Surrogate-model predictions

surrogate r2SCAN+rVV10 gives a cubic Nb₃Ge(100)/hexagonal WC(112̄0) junction an ideal work of separation (W_sep) of 5.44 J/m^2.
surrogate r2SCAN+rVV10 gives a cubic NbRh₃(111)/monoclinic TaTe₂(201̄) junction an ideal work of separation (W_sep) of 1.84 J/m^2.
surrogate r2SCAN+rVV10 predicts that a tetragonal TaRu(110)/cubic LaSn₃(111) junction has an ideal work of separation (W_sep) of 2.93 J/m^2.
surrogate r2SCAN+rVV10 predicts that a cubic Nb(100)/rhombohedral Ni₃C(101̄4) junction has an ideal work of separation (W_sep) of 4.97 J/m^2.
surrogate r2SCAN+rVV10 predicts that an orthorhombic Y₃Ge₅(001)/rhombohedral CuInO₂(011̄2) junction (remark: this method failed a lab check: work of separation) has an ideal work of separation (W_sep) of 1.17 J/m^2.
surrogate r2SCAN+rVV10 predicts that a tetragonal Ti₄O₅(100)/tetragonal Th₂N₂Te(101) junction (remark: this method failed a lab check: work of separation) has an ideal work of separation (W_sep) of 2.05 J/m^2.
surrogate r2SCAN+rVV10 gives P63/mmc Lu(10-10) on Pm-3m LaMg(110) an ideal work of separation (W_sep) of 1.92 J/m^2.
surrogate r2SCAN+rVV10 predicts that a tetragonal Gd₂BiO₂(101)/monoclinic In₆S₇(001) junction (remark: this method failed a lab check: work of separation) has an ideal work of separation (W_sep) of 1.02 J/m^2.
surrogate r2SCAN+rVV10 gives a trigonal ZrTe₂(0001)/orthorhombic Pd₃Te₂(021) junction an ideal work of separation (W_sep) of 0.72 J/m^2.
surrogate r2SCAN+rVV10 predicts that a hexagonal VP(101̄0)/hexagonal SrTa₄O₁₁(101̄2) junction (remark: this method failed a lab check: work of separation) has an ideal work of separation (W_sep) of 1.03 J/m^2.
surrogate r2SCAN+rVV10 predicts that a cubic DyH₂(111)/monoclinic TaAs₂(201̄) junction has an ideal work of separation (W_sep) of 2.06 J/m^2.
surrogate r2SCAN+rVV10 predicts that a tetragonal MnPt(001)/cubic Yb(100) junction has an ideal work of separation (W_sep) of 2.74 J/m^2.